Estimates, from a fitted model

For each compound: ML-estimated static relative permittivity; ML-estimated enthalpy of formation [eV/atom]
SmO2: 16 -3.27
P-421m Sr2ZnGe1.16Ti0.84O7: 14 -2.74
orthorhombic GeS0.92Se0.08 (Pnma, orthorhombic): 20 -0.35
NbTiTbO6: 28 -3.37
Ca4PrLa3O10: 25 -3.51
Ga2La3NaO8: 24 -3.07
Mg4Al4Y2Ge4O21: 11 -3.00
CoBiMoO6: 26 -1.61
Sr6Ca3Ge6Pb2O23: 16 -2.59
ZnSr3N2O: 20 -1.36
Si3Bi4Se12: 30 -0.40
cubic H3AlN2 (Ia-3, cubic): 5.7 -0.63
Ni2Ce6GeO13: 18 -3.15
FeV2Na2O7: 10 -2.25
P-3m1 ZnTa2Sr3Se9: 26 -1.41
CoMnY2S6: 17 -1.53
Pb0.47Ca0.53Se: 32 -1.39
NaCd0.2Sn1.8O4: 12 -1.94
orthorhombic MgBrH (Pnma, orthorhombic): 8 -1.06
GaSb0.1As0.9: 14 -0.38
CaW0.89Mo0.11O4: 11 -2.77
ZnMnSm2O6: 21 -2.91
Na1.55Ag0.45MoO4: 7.6 -1.92
Nd2PO2: 21 -3.02
Ba0.88Sr0.12ZrO3: 52 -3.68
BiCl0.6F2.4: 47 -2.10
Ba1.94Ca0.06LaNbO6: 45 -3.33
NbTiErO6: 26 -3.36
ZrBr4: 6.0 -1.58
MoFe4Sr3O12: 20 -2.33
Al2Mo3O12: 6.3 -2.37
MnSr2Ge2S7: 10 -1.27